Output of a DFT surrogate for possibly hypothetical materials (not calculations).

CuAlF₆ (P1̄, triclinic) by ML-r²SCAN and HSE06 → high-frequency dielectric constant 2.71
CdBr₂ (R3̄m, rhombohedral) by ML-r²SCAN and r²SCAN+rVV10 → high-frequency dielectric constant 3.80
C26H30N4S4 (P-1) by ML-HSE06 hybrid DFT → high-frequency dielectric constant 3.20
InTaO₄ (Pnc2, orthorhombic) by ML-HSE06 hybrid DFT → high-frequency dielectric constant 4.28
Mg₃(SeO₃)₂Cl₂ (C2/m, monoclinic) by ML-r2SCAN meta-GGA → ε_elec from r2SCAN 2.91
CuSeO₄·5H₂O (P1̄, triclinic) by ML-HSE06 hybrid DFT → high-frequency dielectric constant 2.46
CdB₄O₇ (C2/c, monoclinic) by ML-r2SCAN meta-GGA → ε_elec from r2SCAN 3.18
As2S3 (Pnma) by ML-r2SCAN meta-GGA → ε_elec from r2SCAN 10.7
MgGa₃HfN₅ (Pc, monoclinic) by ML-r2SCAN meta-GGA → ε_elec from r2SCAN 5.45
Sc2Hf2O7 (Amm2) by ML-r2SCAN meta-GGA → ε_elec from r2SCAN 4.41
La₃AgSiS₇ (P6₃, hexagonal) by ML-r2SCAN meta-GGA → high-frequency dielectric constant 6.53
Tm₃Ag₃Sb₄ (I4̄3d, cubic) by ML-r2SCAN meta-GGA → ε_elec from r2SCAN 22.8
Ca₃YCr₄Bi₂O₁₈ (P1, triclinic) by ML-r²SCAN+U and HSE06 → high-frequency dielectric constant 4.60
Sc6WSe12 (R-3) by ML-r2SCAN meta-GGA → high-frequency dielectric constant 13.1
Mg6CdZnS8 (P4/mmm) by ML-r2SCAN meta-GGA → high-frequency dielectric constant 5.64
Ba2O3 (C2/m) by ML-r²SCAN and r²SCAN+rVV10 → high-frequency dielectric constant 3.79
MgGeN2 (P41212) by ML-r2SCAN meta-GGA → high-frequency dielectric constant 4.54
PbSbO₂Br (Cmcm, orthorhombic) by ML-r2SCAN meta-GGA → high-frequency dielectric constant 5.43
Sr₆Ac₂Y₂CoS₁₃ (P1̄, triclinic) by ML-r²SCAN and r²SCAN+rVV10 → high-frequency dielectric constant 5.10
Pb₈Ti₈O₂₃ (Pm, monoclinic) by ML-HSE06 hybrid DFT → high-frequency dielectric constant 6.43
AgPb₂IO₆ (Pa3̄, cubic) by ML-r²SCAN and HSE06 → high-frequency dielectric constant 4.82
AgBeVO₄ (P2₁/c, monoclinic) by ML-r²SCAN and HSE06 → high-frequency dielectric constant 3.88
RaSrPdO₃ (Imm2, orthorhombic) by ML-r2SCAN meta-GGA → high-frequency dielectric constant 5.45
Cu₂GaAlO₄ (P3̄m1, trigonal) by ML-r2SCAN meta-GGA → high-frequency dielectric constant 5.29